A fitted model's guesses for known or invented materials.

formula & symmetry & method & remark & result \\
\hline
LaH2 contact on SiGe(100) & - & ML-r2SCAN with HSE06 band edges & this method failed a lab check & electron barrier 0.3 eV \\
silicon boron aluminum oxynitride glass (Si0.65B0.31Al0.04O0.801N0.683) & - & ML-r²SCAN & a learned potential made the glass & static dielectric constant 5.4 \\
ZnTe/Hg0.5625Zn0.4375Te interface, pseudomorphic on ZnSe(001) & - & ML-HSE06 + SOC & this method failed a lab check & electron barrier from the first layer into the second -0.9 eV \\
Sr3Nd4Bi4 & Immm & ML-r2SCAN+rVV10 & 4f levels left out & predicted band gap 0.0 eV \\